ML-r2SCAN+rVV10 predicts that Ba1 Rb1 S4 Ta1 (space group No. 62) has a formation energy from the elements of -1.73 eV per atom.